HoErLuYO6 (Ibca)
functional: ML-DFT (r2SCAN)
remark: 4f levels left out
predicted bandgap: 4.5 eV

triclinic Zr24Co4C2N3 (P-1)
functional: ML-rev-vdW-DF2
predicted bandgap: 0.0 eV

triclinic Nb2VO4 (P1)
functional: ML-DFT (r2SCAN)
predicted bandgap: 0.2 eV

Mg3Bi2 (P-6m2)
functional: ML-DFT (LDA)
predicted bandgap: 0.0 eV

monoclinic TiZnW2 (P21/m)
functional: ML-DFT (r2SCAN)
predicted bandgap: 0.0 eV

monoclinic SrCa2GeI2 (C2/m)
functional: ML-r²SCAN+rVV10
predicted bandgap: 0.7 eV

monoclinic Ba4ZrSn19Pt10 (C2)
functional: ML-r²SCAN+rVV10
predicted bandgap: 0.0 eV

tetragonal TaIr5 (P4/mmm)
functional: ML-r²SCAN+rVV10
predicted bandgap: 0.0 eV